Surrogate-model predictions

compound; method; remark; result
YSi2(10-10) (P6/mmm) on a BaHCl(001) (P4/nmm) substrate; ML-predicted r2SCAN+rVV10; this method failed a lab check: work of separation; work of separation (WoS) 0.3 J/m²
R-3m Bi(0001) on I4/m Ga2Te5(101); ML-predicted r2SCAN+rVV10; this method failed a lab check: work of separation; work of separation (WoS) 0.32 J/m²
LaCuOSe(100) (P4/nmm) on a Li3TaO4(001) (C2/c) substrate; ML-predicted r2SCAN+rVV10; -; work of separation (WoS) 0.8 J/m²
I4/mcm Ta2Si(112) on Pm-3m PdCu3(111); ML-predicted r2SCAN+rVV10; -; work of separation (WoS) 3.9 J/m²
Mo2N(101) with a Cu3Au(111) overlayer; ML-predicted r2SCAN+rVV10; this method has passed no lab check, and failed one on pairs that react; interfacial cleavage energy 2.75 J/m²
As2Se3(010) (P21/c) on a Na3P(0001) (P63/mmc) substrate; ML-predicted r2SCAN+rVV10; -; work of separation (WoS) 0.51 J/m²
Ca3WO6(10-1) (P21/c) on a BAs(110) (F-43m) substrate; ML-predicted r2SCAN+rVV10; -; work of separation (WoS) 1.51 J/m²
La(100) (Fm-3m) on an YZn(111) (Pm-3m) substrate; ML-predicted r2SCAN+rVV10; -; work of separation (WoS) 2.03 J/m²
Pm-3m HfRu(100) on R-3c Ni3C(10-14); ML-predicted r2SCAN+rVV10; -; work of separation (WoS) 5.3 J/m²
Hf(10-11) (P63/mmc) on a Ta6S(001) (C2/c) substrate; ML-predicted r2SCAN+rVV10; -; work of separation (WoS) 4.46 J/m²
V3B4(001) (Immm) on an Ag2F(01-11) (P-3m1) substrate; ML-predicted r2SCAN+rVV10; -; work of separation (WoS) 2.95 J/m²
Fd-3m HfMo2(110) on F-43m CdSe(110); ML-predicted r2SCAN+rVV10; this method failed a lab check: work of separation; work of separation (WoS) 2.33 J/m²
Bi12GeO20(110) (I23) on a ZrO2(110) (Fm-3m) substrate; ML-predicted r2SCAN+rVV10; -; work of separation (WoS) 1.48 J/m²
Fm-3m Rh2P(110) on R-3c LaAlO3(11-20); ML-predicted r2SCAN+rVV10; this method failed a lab check: work of separation; work of separation (WoS) 1.3 J/m²
Pd4S(001) (P-421c) on a ThNi2(10-11) (P6/mmm) substrate; ML-predicted r2SCAN+rVV10; -; work of separation (WoS) 3.9 J/m²
Li2ZrF6(10-10) (P-31m) on a SrSi6N8(100) (Imm2) substrate; ML-predicted r2SCAN+rVV10; -; work of separation (WoS) 1.71 J/m²